Rough figures, taken from calculations and perturbed at random.

The approximate PBE0 prediction for the binding energy (positive if they attract) (La_Hf(+1) + La_Zr(+1) → La_Hf–La_Zr(+2)) of the La-La pair (La_Hf–La_Zr) in hafnium zirconium oxide HfZrO4 (Pc, ordered alloy) (remark: the host may rearrange around La_Hf–La_Zr(+2); the host may rearrange around La_Hf(+1); the host may rearrange around La_Zr(+1)) is about 0.40 eV.
For the binding energy (positive if they attract) (Fermi level at the host's own trapped hole's level) for the S-Si pair (S_O–Si_Ga) in beta-Ga2O3 (remark: S_O–Si_Ga(+7) may not be converged; the host may rearrange around S_O–Si_Ga(+7); S_O(+4) may not be converged; the host may rearrange around S_O(+4)), the approximate hybrid DFT (HSE06) value is -1.26 eV.
System: the Ca-Sn pair (Ca_Hf–Sn_Hf) in monoclinic HfO2 (remark: some electrons of Ca_Hf–Sn_Hf(-4) may be the host's own); functional: approximate DFT (r2SCAN); binding energy (positive if they attract) (Ca_Hf(-2) + Sn_Hf(-2) → Ca_Hf–Sn_Hf(-4)): about -0.39 eV.
Result for the Mg-Ti pair (Mg_Hf–Ti_Hf) in polar orthorhombic HfO2 (Pca21) (remark: the host may rearrange around Mg_Hf–Ti_Hf(+1); a lower state of Mg_Hf–Ti_Hf(+1) may be missing; the host may rearrange around Mg_Hf(+1)), approximate hybrid DFT (HSE06) level, binding energy (positive if they attract) (Mg_Hf(+1) + Ti_Hf(0) → Mg_Hf–Ti_Hf(+1)): about 0.72 eV.
If approximate hybrid DFT (HSE06) is used for Ca on Ga's site next to Cd on Ga's site in wurtzite GaN (P63mc), the resulting binding energy (positive if they attract) (Ca_Ga(0) + Cd_Ga(-1) → Ca_Ga–Cd_Ga(-1)) is 0.4 eV.
Using approximate DFT (r2SCAN), we find that the binding energy (positive if they attract) (N_O(-1) + Ta_Zr(+1) → N_O–Ta_Zr(0)) for the N-Ta pair (N_O–Ta_Zr) in baddeleyite (ZrO2) is 0.41 eV.
Going by approximate hybrid DFT (HSE06), the binding energy (positive if they attract) (Sb_Si(+1) + H_i(-1) → Sb_Si–H_i(0)) for the Sb-H pair (Sb_Si–H_i) in diamond cubic Si should be about 1.04 eV.
The predicted binding energy (positive if they attract) (P_Si(+1) + v_N(-1) → P_Si–v_N(0)) for P on Si's site next to a vacancy of N in β-Si3N4 (P63/m) (remark: P_Si–v_N can rearrange into a lower defect), using approximate PBE0, is about 2.0 eV.
What does approximate hybrid DFT (HSE06) give for the binding energy (positive if they attract) (Fermi level at the conduction band's bottom) of the Mg-Be pair (Mg_Ga–Be_i) in wurtzite GaN? about 0.88 eV.
Question: For the Hf-O pair (Hf_In–O_i) in c-In2O3, what is the binding energy (positive if they attract) (Hf_In(+1) + O_i(-2) → Hf_In–O_i(-1)) in approximate DFT (r2SCAN)? Answer: about 1.18 eV.
For W on Hf's site next to interstitial H in HfZrO4 (Pc, an ordered alloy), the approximate PBE0 binding energy (positive if they attract) (W_Hf(0) + H_i(+1) → W_Hf–H_i(+1)) is 0.17 eV.
With approximate hybrid DFT (HSE06), the binding energy (positive if they attract) (Fermi level at mid-gap) for the Sb-O pair (Sb_Si–O_i) in zinc-blende SiGe (ordered alloy) is -0.14 eV.
In this work, the binding energy (positive if they attract) (Lu_Hf(-1) + Y_Hf(-1) → Lu_Hf–Y_Hf(-2)) for the Lu-Y pair (Lu_Hf–Y_Hf) in monoclinic HfO2 (P21/c) at the approximate hybrid DFT (HSE06) level is about -0.16 eV.
Based on approximate DFT (r2SCAN), the binding energy (positive if they attract) (La_Zr(-1) + Ta_Zr(0) → La_Zr–Ta_Zr(-1)) for the La-Ta pair (La_Zr–Ta_Zr) in monoclinic ZrO2 (P21/c) is estimated at 0.33 eV.
For the Sr-vacancy pair (Sr_La–V_La) in rhombohedral LaAlO3 (R-3c) (remark: Sr_La–v_La(+1) has rearranged away from the named sites; the host may rearrange around Sr_La–v_La(+1); a lower state of Sr_La–v_La(+1) may be missing), we find the approximate hybrid DFT (HSE06) binding energy (positive if they attract) (Sr_La(0) + v_La(+1) → Sr_La–v_La(+1)) to be about 1.3 eV.
Modelling the Ga-Y pair (Ga_Zr–Y_Zr) in m-ZrO2 with approximate hybrid DFT (HSE06), one finds that the binding energy (positive if they attract) (Ga_Zr(-1) + Y_Zr(-1) → Ga_Zr–Y_Zr(-2)) is -0.2 eV.
For the Y-Li pair (Y_Hf–Li_i) in baddeleyite-type HfO2, the binding energy (positive if they attract) (Y_Hf(-1) + Li_i(+1) → Y_Hf–Li_i(0)) at the approximate hybrid DFT (HSE06) level of theory is 0.64 eV.
